Estimates, from a fitted model

For each compound: ML-estimated compression modulus [gigapascals]; ML-estimated atomic volume [Å³ per atom]; ML-estimated thermal conductivity λ [W/(m K)]; ML-estimated point of fusion [kelvins]; ML-estimated Young's modulus [GPa]
Zr0.9Nb0.1V2 (Fd-3m, no. 227): 132 16.9 12 1739 66
GaCoO3: 221 9.3 9 1755 268
H9 Re1 Sr1 (P6_3/mmc, no. 194): 26.4 9.7 2.3 672 45.1
C1 Ga6: 74 17.3 15 576 100
C1 S1 Te2: 15.2 26 2.2 589 19.8
Ho1 S3 (Cmcm, no. 63): 56 21 4.5 1420 76
Fe7 Ru1: 165 12.2 42 1650 215
BaMg2Ag2: 36.6 27 23 839 40.4